Formula  Symmetry  Theory  Remark  Result
InGaP (In fraction 0.0625)/InGaP (In fraction 0.125) interface, strained to GaAs (001)  -  ML-HSE06 with spin–orbit coupling  this method failed a lab check  VBM of In0.0625Ga0.9375P relative to In0.125Ga0.875P 0.02 eV
orthorhombic YRuIn2  #63  ML-r²SCAN  -  predicted bandgap 0.00 eV